{"formula": "amorphous Si–C (84 at.% Si and 16 at.% C, 2.515 g/cc)", "xc": "ML-r²SCAN+rVV10", "remark": "a learned potential made the glass", "formation energy [eV/atom]": 0.3}
{"formula": "NiSi2 in contact with GaN(000-1)", "xc": "ML-r²SCAN with HSE06 band edges", "remark": "this method failed a lab check", "electron barrier [eV]": 0.1}
{"formula": "Ho3Fe2Ni7", "sg": "R-3m", "case": "(01-12) surface", "xc": "ML-r²SCAN", "work function [eV]": 3.7}
{"formula": "triclinic Bi7As9O24", "sg": "P1", "xc": "ML-r²SCAN", "remark": "without LO-TO splitting", "top optical phonon [cm⁻¹]": 795}
{"formula": "amorphous SiTaAlOxNy (Si:Ta:Al = 66:20:14, O:N = 60:40)", "xc": "ML-r²SCAN+rVV10", "remark": "a learned potential made the glass", "Young's modulus [GPa]": 136}
{"formula": "rhombohedral YGd3O6", "sg": "R-3", "case": "neutral oxygen vacancy, O-rich growth conditions", "xc": "ML-r²SCAN", "defect formation energy [eV]": 6.9}
{"formula": "orthorhombic SrP5", "sg": "Pnma", "xc": "ML-r²SCAN", "plasma frequency [eV]": 2.0}
{"formula": "orthorhombic Pt2Ir3Zn3Mg2Y2", "sg": "Pmm2", "xc": "ML-r²SCAN", "predicted band gap [eV]": 0.0}